A fitted model's guesses (not calculations):

formula  symmetry  system  method  remark  ionization potential [eV]
Nd2O2S (neodymium oxysulphide)  P-3m1  (01-11) surface plane  ML-r2SCAN meta-GGA  4f levels left out  5.22
KNa3Ga4Te8  Cc  (13-3) surface  ML-r2SCAN+rVV10  -  5.00
BaTiN2  P4/nmm  (001) surface  ML-r2SCAN meta-GGA  -  1.82
Mg2HgTe3(0 1 0)  Cc  -  ML-r2SCAN+rVV10  -  5.86
K3BS3(0 0 1)  P21/c  -  ML-r2SCAN meta-GGA  -  3.83
Ti3N4  P63/m  (21-30) surface  ML-r2SCAN meta-GGA  -  5.47
Bi2SnS4(0001)  R-3m  -  ML-r2SCAN meta-GGA  -  6.25
La2Se3  P21/m  (10-2) surface  ML-r2SCAN meta-GGA  -  5.77
Cs2MgGeSe4(0 0 1)  Fddd  -  ML-r2SCAN+rVV10  -  4.88
CaAlBO4(1 1 0)  I-4  -  ML-r2SCAN meta-GGA  -  6.01
Cd2As3P  C2  (001) surface  ML-r2SCAN+rVV10  -  4.71
Mg3Al3N5(0 0 1)  P2/m  -  ML-r2SCAN meta-GGA  -  3.70
K2Se2O7(1 0 0)  C2/c  -  ML-r2SCAN meta-GGA  -  7.22
SrMgO2(10-14)  R-3m  -  ML-r2SCAN meta-GGA  -  3.81
MnBe6C2N2(0001)  R-3m  -  ML-r2SCAN meta-GGA  -  3.18
AgAlS2 (silver thioaluminate)  R-3m  (10-14) surface plane  ML-r2SCAN+rVV10  -  6.08
ZrAs2O7 (zirconium pyroarsenate)  C2  (2 0 1) surface plane  ML-r2SCAN meta-GGA  -  8.00
Sr2LaAlO5(1 0 1)  I4/mcm  -  ML-r2SCAN meta-GGA  -  4.90
Hf3Pt3Sb4(1 0 0)  I-43d  -  ML-r2SCAN+rVV10  -  4.55
AcMoN3(1 1 0)  C2/c  -  ML-r2SCAN meta-GGA  -  4.76
LaI4(0 1 1)  P-1  -  ML-r2SCAN+rVV10  -  6.63
CaSc2O4 (calcium scandium oxide)  Pnma  (0 0 1) surface plane  ML-r2SCAN+rVV10  -  6.06
KTbSe2  R-3m  (10-14) surface  ML-r2SCAN meta-GGA  4f levels left out  4.93
SrAu2SiSe4  I222  (001) surface  ML-r2SCAN+rVV10  -  5.73